Compound & Symmetry & Method & Shear elastic modulus [GPa] \\
\hline
orthorhombic CaNi$_{2}$Se$_{3}$ & Cmce & ML-r2SCAN+rVV10 & 24.9 \\
Be4SSe3 & I-42m & ML-r2SCAN+rVV10 & 60 \\
orthorhombic Ca$_{3}$Ga$_{2}$Si$_{2}$ & Immm & ML-r²SCAN & 41.4 \\
tetragonal In$_{4}$SnSb$_{2}$S & I$\bar{4}$2m & ML-r²SCAN & 19.7 \\
Zr6NiBi2 & P-62m & ML-r²SCAN & 62 \\
tetragonal Mo$_{9}$Si$_{7}$ & I$\bar{4}$2m & ML-r²SCAN & 122 \\
tetragonal Li$_{6}$CaO$_{4}$ & P4$_{2}$/nmc & ML-r2SCAN+U & 61 \\
orthorhombic Ta$_{2}$MoWS$_{4}$ & Pbcn & ML-r²SCAN & 71 \\